# ML estimates (not first-principles results)

formula  symmetry  system  method  remark  result
cobalt/4H-SiC(0001) interface  -  -  ML-r2SCAN with HSE06 band edges  this method failed a lab check  Schottky barrier to the valence band 1.60 eV
orthorhombic barium indium selenide BaIn₂Se₄  Cccm  absolute temperature 300 K  ML-r2SCAN+rVV10  -  median velocity of the phonons responsible for heat conduction 1.59 km/s
trigonal intermetallic Pt₈Zn  P3̄m1  -  ML-DFT (r2SCAN)  -  Poisson ratio 0.377
monoclinic Y₆SnTe₂S₃  C2/m  -  ML-DFT (r2SCAN)  -  calculated density 5.50 g/cm3
monoclinic barium strontium calcium telluride Ba₂SrCaTe₄  P2/m  -  ML-DFT (r2SCAN)  -  predicted smallest direct band-gap energy E_g,dir 2.01 eV
monoclinic zirconium ruthenium nickel antimonide Zr₂RuNiSb₂  Cc  absolute temperature 300 K  ML-DFT (r2SCAN)  -  median mean free path of heat-carrying phonons 57 nm
tetragonal barium indium lanthanum germanide Ba₂InLa₃Ge₄  P4̄m2  -  ML-DFT (r2SCAN)  -  E 54 GPa
Y4SnBi3  Pm-3m  -  ML-r2SCAN+rVV10  -  real part of the relative permittivity at 633 nm 5.5
TiV2Tc2Co  P-3m1  -  ML-DFT (r2SCAN)  -  elastic anisotropy index Aᵁ 0.135
TaSnW2O8  P2/c  at 300 K  ML-r2SCAN+U  -  median velocity of the phonons responsible for heat conduction 2.17 km/s
orthorhombic intermetallic CaCoZn  Imma  -  ML-DFT (r2SCAN)  -  volume per atom 17.5 Å³/atom
orthorhombic MgGeAs₂ (magnesium germanium arsenide)  Pna2₁  (100) surface  ML-DFT (r2SCAN)  -  energy of filled surface states above the top of the valence band 0.257 eV
Cu2Al2O5  C2/c  -  ML-r2SCAN shifted to the HSE06 gap  -  direct absorption onset at α = 1 μm⁻¹ 3.45 eV
triclinic manganese cobalt tantalum oxide Mn₂CoTaO₆  P1  -  ML-hybrid DFT (HSE06)  -  below-gap reflectance 0.144
trigonal intermetallic Zr₂Cu₃AuAl₂  P3m1  -  ML-DFT (r2SCAN)  -  ω_p,min 2.18 eV
orthorhombic NaSr₄Te₂H₅  Pnma  -  ML-DFT (r2SCAN)  -  valence-band separation E_v1 − E_v2 0.002 eV
Mn15TiO17  Pmm2  -  ML-r2SCAN+rVV10  -  conduction-band effective mass along c 0.62 m0
monoclinic AgAlTeS  Cc  -  ML-DFT (r2SCAN)  -  polaron binding energy E_pol (electron) 12 meV
orthorhombic titanium arsenide Ti₁₃As₃  Amm2  -  ML-DFT (r2SCAN)  -  SOC-corrected formation energy -0.45 eV atom⁻¹
cubic CoTeSe  P2₁3  -  ML-DFT (r2SCAN)  -  reflectivity at 550 nm 47.3 %
monoclinic tantalum nickel germanide Ta₃NiGe₃  C2/m  -  ML-DFT (r2SCAN)  -  reflectivity at 550 nm 49.9 %
P4/mmm MnPt(110) on I4/mcm Ni2B(110), fit 3  -  -  ML-r2SCAN+rVV10  -  work function of MnPt minus that of Ni₂B -0.24 eV
rhombohedral Ba₂Pd₆GeSb  R3̄m  -  ML-DFT (r2SCAN)  -  interband contribution to ε_2 at 1.5 eV 14.7
Ra3SrSi2O8  P-3m1  -  ML-r2SCAN+SOC  -  r2SCAN E_g w/ SOC 5.03 eV
orthorhombic K₂PbO₃ (potassium plumbate)  Cmc2₁  -  ML-DFT (r2SCAN)  -  frequency of the highest polar LO mode 613 cm^-1
SrCa3Fe  Pm-3m  -  ML-DFT (r2SCAN)  -  elastic anisotropy index Aᵁ 0.59
hexagonal BaNiO₃ (barium nickelate)  P6₃/mmc  interstitial H  ML-r2SCAN with HSE06 band edges  further charges may be stable  (-/0) level's depth below the conduction band minimum 0.36 eV
tetragonal intermetallic Nb₅Mn₄Os  P4/mmm  -  ML-DFT (r2SCAN)  -  resistivity–mean free path product along the worst axis 21.7 ×10⁻¹⁶ Ω m²
monoclinic barium aluminum niobium oxide BaAlNbO₅  C2/c  -  ML-r2SCAN+SOC  -  r2SCAN E_g w/ SOC 3.44 eV
monoclinic CsKNa₂Zn₂I₈  P2₁/m  -  ML-r2SCAN+rVV10  -  E_coh (SOC) 2.39 eV atom⁻¹
cubic niobium nickel antimonide Nb₃Ni₃Sb₄  I4̄3d  absolute temperature 300 K  ML-DFT (r2SCAN)  -  median phonon lifetime (heat-carrying modes) 13.8 ps
orthorhombic barium samarium hafnium sulfide BaSm₄HfS₉  Pna2₁  -  ML-DFT (r2SCAN)  -  electronic polarizability volume 56.4 Å³ per formula unit